Values estimated by a neural network for known or invented materials (not calculations).

ML-r²SCAN gives the (111) surface of Hf2Ti4Al3C3 in Amm2 a DFT-r2SCAN adsorption energy of atomic hydrogen of -1.27 eV. ML-RPBE gives a (11-20)-oriented GeNi<sub>2</sub> surface in P6<sub>3</sub>/mmc a H adsorption energy (RPBE) of -0.40 eV. ML-RPBE predicts that a (1 0 3)-oriented GaZr surface in I4<sub>1</sub>/amd has a CO adsorption energy (RPBE) of -1.56 eV. ML-RPBE predicts that the (001) surface of Th2ZrNi2Bi4Pt in P-1 has a H adsorption energy (RPBE) of -0.22 eV. ML-r²SCAN predicts that the (11-20) surface of MgPd2Ga in P63 has a DFT-r2SCAN adsorption energy of atomic fluorine of -1.39 eV. ML-r²SCAN predicts that the (100) surface of Y2Ti6CN2O4 in P4mm has a DFT-r2SCAN adsorption energy of atomic fluorine of -2.85 eV. ML-BEEF-vdW, on RPBE's structures gives a (0 0 1)-oriented Cu<sub>2</sub>Nb<sub>3</sub> surface in I4/mmm a ΔE_CH<sub>3</sub>* (BEEF-vdW) of 0.42 eV. ML-RPBE predicts that a (1 1 0)-oriented B3 MgTe surface has a H adsorption energy (RPBE) of 1.71 eV. ML-RPBE predicts that a (1 0 1)-oriented CaO<sub>3</sub>Zr surface in Pnma has a C adsorption energy (RPBE) of 4.41 eV. an ML model of the study of adsorption in HSE06+D4 (starting from r2SCAN's structures) predicts that a (0 1 1)-oriented NiO<sub>2</sub>Zr<sub>6</sub> surface in Pnnm has a HSE06-D4 E<sub>ad</sub> of O of -3.41 eV. ML-BEEF-vdW, on RPBE's structures gives the (101) surface of ZnCu in P4/mmm a ΔE_HCOO* (BEEF-vdW) of -1.08 eV. ML-RPBE predicts that a (1 0 0)-oriented Ca<sub>14</sub>GeIn surface in P4/mmm has an O adsorption energy (RPBE) of -3.12 eV. ML-r²SCAN predicts that the (01-11) surface of Bi2Ti2O7 in P31 has an energy of adsorption of CO (r²SCAN meta-GGA) of -0.49 eV. ML-RPBE predicts that a (0 0 1)-oriented F<sub>5</sub>FeRb<sub>2</sub> surface in Pnma has a N adsorption energy (RPBE) of 3.56 eV. an ML model of the study of adsorption in HSE06+D4 (starting from r2SCAN's structures) predicts that a (0 0 1)-oriented Bi<sub>2</sub>OSr<sub>3</sub> surface in Cmcm has a HSE06-D4 E<sub>ad</sub> of H of -0.33 eV. ML-RPBE gives a (1 1 1)-oriented Fe<sub>2</sub>In<sub>3</sub>Lu<sub>3</sub>O<sub>12</sub> surface in Ia-3 a S adsorption energy (RPBE) of 0.14 eV.